Learned estimates of DFT results for known or invented materials (not calculations).

At the ML-r²SCAN level, BaPd2Al9 (space group P6/mmm) shows an optical reflectivity R at 450 nm of 65.8 %.
According to ML-r²SCAN, Cs3Hg8 (space group Immm) has an rms electron group velocity at EF of 4.33 ×10⁵ m/s.
At the ML-r²SCAN level, B2NbSi (space group P4/mmm) shows an energy of the lowest plasmon mode of 21.9 eV.
At the ML-r²SCAN level, Pd2Ga2Cu5 (space group P-1) shows a ρλ product along the least favorable axis of 13.3 ×10⁻¹⁶ Ω m².